# Estimates from a network trained on simulations for known or invented materials

| compound | functional | remark | Schottky barrier to the valence band [eV] |
|---|---|---|---|
| RhPb2 on InAlP2(001) | ML-r2SCAN with HSE06 band edges | this method failed a lab check | 0.95 |
| ScPd2Ga on AlGaN2(000-1) | ML-r2SCAN with HSE06 band edges | this method failed a lab check | 2.57 |
| IrTe₂/Ge(100) contact | ML-r2SCAN with HSE06 band edges | this method failed a lab check | 0.02 |
| ScNi₂/β-Ga₂O₃(010) contact | ML-r2SCAN with HSE06 band edges | this method failed a lab check | 4.10 |
| HfRh/ZnO(101̄0) contact | ML-r2SCAN with HSE06 band edges | this method failed a lab check | 2.82 |
| VRh3 on ZnO(10-10) | ML-r2SCAN with HSE06 band edges | this method failed a lab check | 2.56 |
| Pd₃B/SiGe(100) contact | ML-r2SCAN with HSE06 band edges | this method failed a lab check | 0.29 |
| ScGa₃/CdSe(101̄0) contact | ML-r2SCAN with HSE06 band edges | this method failed a lab check | 1.70 |
| LaCu₂/AlGaAs₂(001) contact | ML-r2SCAN with HSE06 band edges | this method failed a lab check | 1.18 |
| MoAl₅/Ge(110) contact | ML-r2SCAN with HSE06 band edges | this method failed a lab check | 0.10 |
| Nb3Os on InAs(110) | ML-r2SCAN with HSE06 band edges | this method failed a lab check | 0.69 |
| Ti₃Ga/Ga₂AsP(001) contact | ML-r2SCAN with HSE06 band edges | this method failed a lab check | 0.90 |
| Zr3Ga2 on ZnO(10-10) | ML-r2SCAN with HSE06 band edges | this method failed a lab check | 2.77 |
| CaAu₅/Ge(100) contact | ML-r2SCAN with HSE06 band edges | this method failed a lab check | 0.17 |
| NiAs₂/Cd₂SeTe(110) contact | ML-r2SCAN with HSE06 band edges | this method failed a lab check | 0.93 |
| Ta₅B₆/β-Ga₂O₃(2̄01) contact | ML-r2SCAN with HSE06 band edges | this method failed a lab check | 4.22 |
| V₃Ir/O-terminated diamond(111) contact | ML-r2SCAN with HSE06 band edges | this method failed a lab check | 2.03 |
| Ti5Si3 on ZnO(0001) | ML-r2SCAN with HSE06 band edges | this method failed a lab check | 3.29 |
| RhPb2 on CdS(0001) | ML-r2SCAN with HSE06 band edges | this method failed a lab check | 1.98 |
| NbO/β-Ga₂O₃(010) contact | ML-r2SCAN with HSE06 band edges | this method failed a lab check | 3.94 |
| Pt₂Sn₃/AlGaAs₂(110) contact | ML-r2SCAN with HSE06 band edges | this method failed a lab check | 0.69 |
| Ta₅Si₃/CdSe(101̄0) contact | ML-r2SCAN with HSE06 band edges | this method failed a lab check | 1.52 |
| Mg₂Er/AlGaN₂(0001̄) contact | ML-r2SCAN with HSE06 band edges | this method failed a lab check; 4f levels left out | 2.77 |
| Ni₃Ge/InAlAs₂(001) contact | ML-r2SCAN with HSE06 band edges | this method failed a lab check | 0.75 |
| BaGe/GaN(0001) contact | ML-r2SCAN with HSE06 band edges | this method failed a lab check | 2.98 |
| YGa₂/diamond(110) contact | ML-r2SCAN with HSE06 band edges | this method failed a lab check | 1.16 |
| YIn₃/InGaAs₂(110) contact | ML-r2SCAN with HSE06 band edges | this method failed a lab check | 0.71 |
| V3Ir on AlSb(110) | ML-r2SCAN with HSE06 band edges | this method failed a lab check | 0.61 |
| SrGe on c-BN(110) | ML-r2SCAN with HSE06 band edges | this method failed a lab check | 4.21 |
| Mo₂N/AlGaN₂(0001̄) contact | ML-r2SCAN with HSE06 band edges | this method failed a lab check | 1.98 |
| YAu on GaN(0001) | ML-r2SCAN with HSE06 band edges | this method failed a lab check | 2.18 |
| PtAl₂/GaSb(110) contact | ML-r2SCAN with HSE06 band edges | this method failed a lab check | 0.17 |